Estimated by a model fitted to DFT

Pb(111) on LaInO3(100) (orthorhombic perovskite structure) was studied in surrogate r2SCAN+rVV10 (remark: this method failed a lab check: a work of adhesion's change between two substrates), where its ideal work of separation equals 0.82 J/m2. Within surrogate r2SCAN+rVV10, Sn-ended 211 MAX-type Ti$_2$SnC(0001) covered by Ce(111) (remark: this method has passed no lab check, and failed one on pairs that react) is found to have an ideal work of separation of 2.82 J/m2. Within surrogate r2SCAN+rVV10, cubic SrHg(110)/cubic CoGa(110) is found to have an ideal work of separation of 1.93 J/m2. Within surrogate r2SCAN+rVV10, P6/mmm YSi2(11-20) on P213 PtAl(111) is found to have an ideal work of separation of 3.06 J/m2. Within surrogate r2SCAN+rVV10, hexagonal Ti$_2$GaC(0001)/SiO$_2$(001) [P4$_1$2$_1$2] (remark: this method failed a lab check: work of separation) is found to have an ideal work of separation of 3.09 J/m2. cubic ScPdSb(110)/orthorhombic MgB$_4$(101) was studied in surrogate r2SCAN+rVV10, where its ideal work of separation equals 1.95 J/m2. Within surrogate r2SCAN+rVV10, Im-3m Mo(110) on R-3m NaHoS2(10-14) (remark: this method failed a lab check: work of separation) is found to have an ideal work of separation of 1.64 J/m2. P4/mmm TiAl(101) on Pm-3m YZn(110) was studied in surrogate r2SCAN+rVV10, where its ideal work of separation equals 2.8 J/m2. P4/mmm NbRu(111) on P-6m2 ZrTe(10-10) was studied in surrogate r2SCAN+rVV10, where its ideal work of separation equals 2.16 J/m2. Within surrogate r2SCAN+rVV10, α-ThSiO$_4$(110)/cubic LaP(100) is found to have an ideal work of separation of 0.76 J/m2. orthorhombic IrGe(011)/cubic BaNbO$_3$(100) was studied in surrogate r2SCAN+rVV10, where its ideal work of separation equals 1.67 J/m2. Within surrogate r2SCAN+rVV10, trigonal Sc$_2$C(01-11)/trigonal Sm$_2$O$_2$Se(01-11) (remark: this method failed a lab check: work of separation) is found to have an ideal work of separation of 2.22 J/m2. fcc Au(110)/rhombohedral Sb(01-15) was studied in surrogate r2SCAN+rVV10, where its ideal work of separation equals 1.35 J/m2. Within surrogate r2SCAN+rVV10, ruthenium diboride-type RuB$_2$(110) covered by Ta(110) (remark: this method has passed no lab check, and failed one on pairs that react) is found to have an ideal work of separation of 5.42 J/m2. cubic LaMg(110)/cubic ZnGa$_2$O$_4$(110) was studied in surrogate r2SCAN+rVV10 (remark: this method failed a lab check: work of separation), where its ideal work of separation equals 3.44 J/m2. orthorhombic RuB$_2$(100)/cubic ZrB$_{12}$(111) was studied in surrogate r2SCAN+rVV10, where its ideal work of separation equals 4.68 J/m2. orthorhombic ScGe$_2$(010)/cubic Si(111) was studied in surrogate r2SCAN+rVV10 (remark: this method failed a lab check: work of separation), where its ideal work of separation equals 2.44 J/m2. Within surrogate r2SCAN+rVV10, tetragonal InGaSb$_2$(100) [zincblende (110)]/perovskite KMgH$_3$(110) is found to have an ideal work of separation of 0.62 J/m2. fcc Cu(111)/cubic CsAu(110) was studied in surrogate r2SCAN+rVV10 (remark: this method failed a lab check: work of separation), where its ideal work of separation equals 1.14 J/m2. Within surrogate r2SCAN+rVV10, P-3m1 Ti2O(01-11) on F-43m CuBr(110) (remark: this method failed a lab check: work of separation) is found to have an ideal work of separation of 1.72 J/m2. Within surrogate r2SCAN+rVV10, hexagonal MoN(10-11)/tetragonal MoO$_2$(101) is found to have an ideal work of separation of 2.7 J/m2. I41md NbAs(101) on Cmmm Nb5B6(010) was studied in surrogate r2SCAN+rVV10, where its ideal work of separation equals 3.73 J/m2. Within surrogate r2SCAN+rVV10, tetragonal BaS$_3$(001)/cubic CaSe(100) is found to have an ideal work of separation of 0.29 J/m2. Within surrogate r2SCAN+rVV10, P41212 TeO2(101) on P3121 AlAsO4(0001) is found to have an ideal work of separation of 1.23 J/m2.